Machine-learning estimates, not calculations

{"formula": "3C-SiC", "sg": "F-43m, #216", "case": "complex of W at the C position and Sr at the C position", "xc": "estimated HSE06", "pair binding energy (Sr_C^+2 + W_C^+2 ⇌ (Sr_C-W_C)^+4, positive means attraction) [eV]": -0.78}